Machine-learning estimates, not calculations

ML-r2SCAN+rVV10 predicts that TiAl(101) on top of HfSi2(111) (remark: this method has passed no lab check, and failed one on pairs that react) has a separation work of 3.2 J m⁻².
ML-r2SCAN+rVV10 predicts that LiC(101)/LiBr(100) has an ideal work of separation (W_sep) of 0.38 J m⁻².
ML-r2SCAN+rVV10 predicts that Mg(0001) on top of Pd2Si(10−11) (remark: this method has passed no lab check, and failed one on pairs that react) has a separation work of 2.37 J m⁻².
ML-r2SCAN+rVV10 gives BaPd(010)/Ta2N(11-2-1) an ideal work of separation (W_sep) of 1.41 J m⁻².